Learned estimates of DFT results for real and hypothetical materials

Ba3GeSe4 (space group Pmm2), Ba migration by the vacancy mechanism, charge: 2, path: the easiest; ML-r2SCAN+rVV10 on a learned potential's paths; E_mig 1.1 eV
iron-molybdenum-niobium-boron metallic glass (64 at.% Fe, 7 at.% Mo, 6 at.% Nb and 23 at.% B); ML-r2SCAN (remark: a learned potential made the glass); material density 7.6 g cm⁻³
ZnPdP2S6 (space group P21/c); ML-HSE06; predicted band gap Eg 2.2 eV
Pb(111) on LiCl(001) (rock salt structure); ML-r2SCAN+rVV10 (remark: this method failed a lab check); ideal work of separation 0.2 J m⁻²
Cd17Ge2Te17 (space group Pmm2); ML-r2SCAN+rVV10; electron effective mass 0.18 m_0
Ga4C3 (space group R-3m), (01-15)-oriented surface; an ML model of the study of adsorption in HSE06+D4 (starting from r2SCAN's structures); adsorption energy of hydrogen from HSE06 with the D4 dispersion correction -1.0 eV
Li2TiBr6 (space group P-31m); ML-r2SCAN+rVV10; ΔHf -1.5 eV/atom
AgPdAuO4 (space group Pmc2_1), neutral missing O atom, O-rich; ML-r2SCAN; energy of formation 1.2 eV
a-B28.7Si6.2La3.9O61.2; ML-r2SCAN+rVV10 (remark: a learned potential made the glass); material density 2.6 g cm⁻³
ML palladium disulfide/copper(111) interface; ML-r2SCAN+rVV10; rigid work of separation 1.3 J m⁻²
CoHf2TaO4(TeO3)2 (space group P-1), (101) surface; ML-r2SCAN; surface energy γ 0.7 J m⁻²
IrN2O7 (space group Cm), (110)-oriented surface; ML-r2SCAN; work function Φ 6.7 eV